Estimates, from a fitted model

# ML-estimated average atomic volume [Å³]; ML-estimated shear modulus [GPa]
Cs₃NbS₄: 35.9 6.9
CuH₃C₂SN₃Cl₂: 13.75 8.8
Zn₃Bi₂: 25.7 15.1
NaCeMoHO₅: 12.97 33.2
RbFeS₂O₆ (No. 62): 14.67 21.0
Tl₈CoH₄O₅: 18.24 10.0
Ba₃TaFe₃Pb₂O₁₄ (No. 150): 14.88 37.9
CaCuSbHO₅: 11.26 48.2
EuC₄NO₁₀: 14.70 13.8
CaIn₂Si₂: 24.1 33.9
RbTlC4N4: 22.3 3.98
Rb₄Hf₃Se₁₄ (No. 15): 29.8 11.6
F₆H₅Ir₀.₀₃OSb₀.₉₇Te₇: 19.03 9.1
Nd₂P₂O₉: 12.16 60
H16In2S3O20: 9.72 13.9
BH₂Hg₂CsF₄: 17.74 7.0
RbNiTe₂O₇ (No. 166): 14.50 39.7
NbH₇Eu₄P₂Cl₆: 18.44 18.7
CsMnIn₀.₁Ga₀.₉Te₃: 36.5 9.9
Pnma K3NbTe4O16: 15.18 32.0
Ho2Se3O12: 14.53 28.9
Sn₃₁Pt₂₀: 21.1 33.0
CaBr2O4: 16.00 18.6
La₃₀Ba₈Al₁₆: 33.9 16.8